# A fitted model's guesses for materials that may not exist

Calculations on amorphous Ta0.6Ga0.4O2.1 on 4H-SiC with ML-r2SCAN with hybrid band edges (remark: a learned potential made the glass; this method failed a lab check) yield an electron tunneling barrier of 0.49 eV.

With ML-HSE06 hybrid DFT, we obtain for K7NaMg8Mo8F48 in P1 a predicted electronic band gap of 3.93 eV.